Learned estimates of DFT results for real and hypothetical materials.

With ML-DFT (r2SCAN), we obtain for Li2Nd2Ge2Zr9O24 (R3m) (remark: 4f levels left out) a predicted Eg of 3.10 eV. Calculations on Ca4Sb2O9 (P63/m) with ML-DFT (r2SCAN) yield a predicted Eg of 3.86 eV.